Estimated by a model fitted to DFT

estimated r2SCAN+rVV10 predicts that Im-3m Ta(110) on P63/mmc YSF(0001) (remark: this method failed a lab check: work of separation) has a work of separation of 1.07 J/m².
estimated r2SCAN+rVV10 gives an AlB2(10-12)/HoN(100) junction (remark: this method failed a lab check: work of separation) a work of separation of 1.86 J/m².